Surrogate-model predictions

The lanthanum-boron pair (LaHf–BZr) in monoclinic ordered Hf₀.₅Zr₀.₅O₂ in Pc (compositionally ordered alloy) was studied in ML-HSE06, where its binding energy (positive if they attract) (Fermi level at mid-gap) equals 0.59 eV. Interstitial Cu next to interstitial Mn in α-Al2O3 in R-3c was studied in estimated HSE06, where its binding energy (positive if they attract) (Cu_i(+2) + Mn_i(+2) → Cu_i–Mn_i(+4)) equals -0.93 eV. Within ML-estimated HSE06, the tellurium-sodium pair (TeP–NaGa) in zinc-blende gallium phosphide in F4̄3m is found to have a binding energy (positive if they attract) (Fermi level at mid-gap) of 0.98 eV. Within surrogate HSE06, interstitial Cl next to interstitial F in monoclinic ZrO2 in P21/c is found to have a binding energy (positive if they attract) (Cl_i(+1) + F_i(-1) → Cl_i–F_i(0)) of 0.78 eV. Oxygen-vacancy-assisted migration of oxygen-site selenium in wurtzite zinc oxide (neutral charge state) was studied in estimated HSE06, where its migration barrier equals 2.95 eV. Within surrogate HSE06, the fluorine-titanium pair (Fᵢ–Ti_Ga) in monoclinic gallium(III) oxide is found to have a binding energy (positive if they attract) (Fermi level at the host's own trapped hole's level) of -0.09 eV. Carbon-vacancy-assisted migration of carbon-site calcium in 3C-silicon carbide (2- charge state) was studied in estimated HSE06, where its migration barrier equals 4.81 eV. Phosphorus interstitial migration in cuprite copper(I) oxide (1- charge state) was studied in ML-predicted r2SCAN, where its migration barrier equals 0.97 eV. Within ML-HSE06, C on O's site next to a vacancy of O in ceria (CeO2) in Fm-3m is found to have a binding energy (positive if they attract) (Fermi level at mid-gap) of -0.59 eV. Within surrogate HSE06, the hafnium-arsenic pair (HfIn–AsIn) in monoclinic IGZO in P2/m (compositionally ordered alloy) (remark: shallow levels aren't counted) is found to have a transition level above valence band (+3/+1) of 2.21 eV. The fluorine-nickel pair (Fᵢ–Ni_Ge) in zinc-blende Si₀.₅Ge₀.₅ (compositionally ordered alloy) was studied in ML-predicted HSE06, where its binding energy (positive if they attract) (Fermi level at the conduction band's bottom) equals 0 eV. Interstitial Fe next to interstitial Na in wurtzite GaN in P63mc was studied in surrogate HSE06, where its binding energy (positive if they attract) (Fe_i(+1) + Na_i(+1) → Fe_i–Na_i(+2)) equals -0.29 eV. Within estimated HSE06, the hydrogen-indium pair (Hᵢ–In_Ca) in fluorite calcium fluoride is found to have a binding energy (positive if they attract) (between neutral defects) of 3.66 eV. Within ML-HSE06, the iron-vacancy pair (Feᵢ–Va_Si) in low quartz (silica) is found to have a binding energy (positive if they attract) (v_Si(-2) + Fe_i(+1) → v_Si–Fe_i(-1)) of 5.77 eV. The zirconium-fluorine pair (ZrAl–FO) in rhombohedral perovskite LAO was studied in surrogate HSE06 (remark: shallow levels aren't counted), where its transition level above valence band (+2/0) equals 5.19 eV. Within estimated HSE06, Ga on Si's site next to Ta on Si's site in ZrSiO4 in I41/amd (remark: shallow levels aren't counted) is found to have a transition level above valence band (+1/0) of 0.48 eV.